Estimates from a network trained on simulations:

With ML-r2SCAN+rVV10, we obtain for amorphous Ge34Se38Te28 (remark: a learned potential made the glass) a Young's modulus E of 20 GPa.
With ML-r2SCAN+rVV10, we obtain for Pu₂CeLi₃Se₆ in C2/m, no. 12 a bulk modulus K of 45 GPa.
With ML-r2SCAN, we obtain for a Co₂Si/α-Ga₂O₃(0001) Schottky contact an interface energy E_int of 1.4 J/m².
With ML-r2SCAN+rVV10 with HSE06 band edges, we obtain for cubic SrTiO₃(100) covered by rhombohedral double perovskite Ba₂BiSbO₆(112̄0) a valence-band edge of Ba₂BiSbO₆ above that of SrTiO₃ of 1.2 eV.